These calculated values have been blurred a little, so none is exact.

What does approximate r2SCAN+rVV10 with HSE06 band edges give for the hole barrier from the bottom layer into the top layer of HfSeS on PdSe2 (remark: this method failed a lab check: barrier for holes)? 0.3 eV.
Question: For BiOI on HfNCl (remark: this method failed a lab check: barrier for holes), what is the hole barrier from the bottom layer into the top layer in approximate r2SCAN+rVV10 with HSE06 band edges? Answer: about -0.82 eV.
In the approximate r2SCAN+rVV10 with HSE06 band edges description of a SnS2/MoTe2 heterobilayer (remark: unreliable, as it has next to no gap; this method failed a lab check: barrier for holes), the hole barrier from the bottom layer into the top layer is about 2.3 eV.
The table lists the approximate r2SCAN+rVV10 with HSE06 band edges hole barrier from the bottom layer into the top layer for a WTeS/MgPSe3 heterobilayer (remark: this method failed a lab check: barrier for holes) as -0.91 eV.
Entry for a GaSe/SnS2 heterobilayer (remark: this method failed a lab check: barrier for holes): approximate r2SCAN+rVV10 with HSE06 band edges hole barrier from the bottom layer into the top layer = -1.2 eV.
Q: What is the approximate r2SCAN+rVV10 with HSE06 band edges hole barrier from the bottom layer into the top layer for MgBr2 on HfS2 (remark: this method failed a lab check: barrier for holes)? A: 0.9 eV.
For LaOBr on WSSe (remark: this method failed a lab check: barrier for holes), the hole barrier from the bottom layer into the top layer expected from approximate r2SCAN+rVV10 with HSE06 band edges is 2.30 eV.
The entry for a HfSSe/SnS heterobilayer (remark: this method failed a lab check: barrier for holes) records the approximate r2SCAN+rVV10 with HSE06 band edges hole barrier from the bottom layer into the top layer as about 1.0 eV.
If you need the hole barrier from the bottom layer into the top layer for Mo0.5W0.5S2 on MoTe2 (remark: this method failed a lab check: barrier for holes), approximate r2SCAN+rVV10 with HSE06 band edges gives about 0.88 eV.
